Estimated by a model fitted to DFT

monoclinic hafnium oxide [P2<sub>1</sub>/c, no. 14], lutetium–tin defect pair (Lu<sub>Hf</sub>–Sn<sub>Hf</sub>) | estimated DFT-HSE06 | association energy for (Lu<sub>Hf</sub>–Sn<sub>Hf</sub>)[1+] formed from Lu<sub>Hf</sub>[1+] + Sn<sub>Hf</sub>[0] (energy cost of separating the pair) 0.16 eV
SiC [P63mc], Ca migration by the vacancy mechanism, 4H, on C's site, paired with a vacancy of C, charge +2 | surrogate DFT-r2SCAN | migration barrier 4.84 eV
alpha-Al2O3 [R-3c], Te on O's site next to a vacancy of O | ML-predicted DFT-HSE06 | association energy for neutral pair from neutral constituents (energy cost of separating the pair) 1.11 eV